Estimates, from a fitted model

Columns: ML-estimated band gap [eV]; ML-estimated temperature of fusion [K]; ML-estimated Debye θ [kelvin]; ML-estimated shear modulus [GPa]; ML-estimated average atomic volume [Å³]
Te0.99Se0.01O2, 3.56 980 232 20.3 14.8
CuIn4.96Ga0.04S8, 1.34 1300 262 25.1 22
FeBa3Se5N2O14, 2.84 1000 260 18.7 16.0
CaAl2SnSe5, 2.15 1200 225 19.4 26
Sr0.2Ba0.8F2, 10.25 1500 296 26.9 18.9
Rb3Ga4Sb3O15, 3.88 1600 393 48.0 14.3
In0.8Mn0.2Bi25O39, 2.92 1200 236 29.7 16.4
YbRbSiS4, 2.35 1300 219 15.4 25
CsCeCdTe3, 1.92 1300 126 9.3 39
MgNiSe2, 0.64 1400 276 28.7 18.5
Bi4Te3S3Br0.0006I0.0104 [R-3m], 0.30 930 171 19.1 30
Na2Si2Cd3Se8, 2.58 1000 185 12.8 26
CuSb0.75Bi0.25PtS3, 0.98 1000 227 23.0 20
Y2La2K2S7, 3.03 1700 269 23.9 27
Bi0.2Sb1.8Se3, 1.02 870 175 15.5 27
Mn0.91Zn0.09O, 3.72 1800 496 57 11.2
Na0.63Ag0.07CoO2, 1.05 1300 396 40.1 10.8
PbWCsBr2Cl7, 2.46 580 128 6.7 30
MnAs2PbS5, 1.62 870 206 16.6 23
Rb2Ti0.1Sn0.9Br6, 2.34 790 125 6.2 34
BaZr0.99Ti0.01N2, 1.92 2000 324 41.7 18.0
Hg4As2Br3, 1.63 580 126 11.2 28
AsPOs0.6Ru0.4, 0.80 1600 476 128 15.6
Cd3SiSe2Br6, 3.06 750 146 9.2 30